This document contains no calculations or measurements, only machine-learned estimates of what each named method would give. Some random noise has been added.

The segregation energy (best interface site versus semiconductor bulk, negative values favour pile-up) obtained with ML-predicted r2SCAN for GdSi2 on Ge(111) with an interstitial Mn atom at the interface (remark: an idealized interface) is -3.6 eV.
Evaluating the interface segregation energy for substitutional Mg at the junction of Na (bcc) and Si(001) (remark: an idealized interface) with ML-predicted r2SCAN gives -2.0 eV.
If you need the work of separation (relaxed separated slabs minus the joined interface, per unit area, with the impurity on its preferred side) for the Cu(111)/WSi2(001) (molybdenum disilicide structure) stack with 7.3e14 atoms/cm² of Mn between the layers (remark: not checked against measurements), ML-predicted r2SCAN gives 2.74 J/m2.
For one S atom in an interstitial position at the SiGe(001) face beneath a layer of Pt3Si (cementite type) (remark: an idealized interface), the ML-predicted r2SCAN solute segregation energy (energy with the dopant at its preferred interface site less that with it in the semiconductor) is about -2.8 eV.
For the 1NN complex of Bi on the Ge sublattice with the Mn interstitial in Ge, ML-predicted HSE06 gives the binding energy (energy released when two neutral defects form a neutral pair) as 0.61 eV.
Within ML-predicted HSE06, the capture energy (drop in energy on adding one neutral interstitial to the neutral cluster) for a cluster of four B substituted next to a vacancy in silicon with an interstitial Sc atom attached comes to about 4.2 eV.
Evaluating the work of separation (relaxed separated slabs minus the joined interface, per unit area, with the impurity on its preferred side) for Sn(100) on Hf-ended aluminium diboride-type HfB2(0001) with 12.7 atoms/nm² of S between them (remark: not checked against measurements) with ML-predicted r2SCAN gives 0.3 J/m2.
The ML-predicted r2SCAN+rVV10 prediction for the relaxed separation work of the Zn(0001)-on-β-gallia-type Ga2O3(100) interface carrying 10.4 atoms/nm² of N (remark: this method failed a lab check: a work of adhesion's change between two substrates) is about 0.3 J/m2.
For the binding energy of the added interstitial for a vacancy whose nearest neighbours include four Be in silicon with the Cl_i defect attached (remark: all defects neutral), the ML-predicted HSE06 value is 6.0 eV.
[ML-predicted r2SCAN] The interfacial dopant segregation energy for the Ni_i defect at the interface that SiGe(110) forms with Pt2Si (remark: an idealized interface) is -1.6 eV.
Note that the ML-predicted r2SCAN relaxed film-substrate work of separation for ZrC(001) (rock salt structure) coated with Cd(0001), with a sheet density of 8.1e14 P atoms per cm² at the boundary (remark: not checked against measurements) is 0.2 J/m².
ML-predicted r2SCAN | an extra Sc atom between lattice sites at the boundary between Ge(110) and a film of ZrGe2 (remark: an idealized interface) | segregation energy (minimum dopant energy over interface sites minus its energy within the semiconductor) | -2.2 eV
For a system consisting of Mg on the Ge sublattice placed at the Eu-on-Ge(001) interface (remark: an idealized interface), the ML-predicted r2SCAN minimum segregation energy (interface minus semiconductor interior, at the most favourable site) is -1.8 eV.
Result for an interstitial Pd atom where amorphous La0.6Al0.4O1.5 meets Ge(001) (remark: an idealized interface; a learned potential made the glass), ML-predicted r2SCAN level, interfacial segregation energy: about -0.8 eV.
Using ML-predicted HSE06, we find that the pairwise binding energy for the Zn interstitial and the Si monovacancy side by side in SiC (F-43m) (remark: all defects neutral) is 8.8 eV.
Modelling the nearest-neighbour pair of Mg at a site normally held by Al and one Br atom in place of a host As atom in zinc-blende AlAs (remark: all defects neutral) with ML-predicted HSE06, one finds that the binding energy is 2.84 eV.
Next is a vacant W site as a nearest neighbour of an adsorbed O atom in monolayer WSe2, where ML-predicted HSE06 puts the complex binding energy (sum of the two neutral formation energies minus that of the neutral pair) at 0.68 eV.
